Machine-learning estimates, not calculations

Q: What does surrogate r2SCAN+rVV10 give for a NiF₂(100)/CuRhO₂(101̄4) stack?
A: The work per unit area to separate the interface into two free surfaces is 1.5 J m-2.

Task: estimate the surrogate r2SCAN+rVV10 result for a BaNbO₃(100)/ThOSe(001) stack (remark: this method failed a lab check: work of separation).
Answer: work per unit area to separate the interface into two free surfaces 1.33 J m-2

Q: What does surrogate r2SCAN+rVV10 give for Ti(0001) on TaN-terminated ε-Fe2N-structured Ta₂N(112̄1) (remark: this method has passed no lab check, and failed one on pairs that react)?
A: The reversible work per unit area to separate the interface into two free surfaces is 4.48 J m-2.

Task: estimate the surrogate r2SCAN+rVV10 result for a CoSi(111)/Ti₂C(111) stack.
Answer: work per unit area to separate the interface into two free surfaces 5.23 J m-2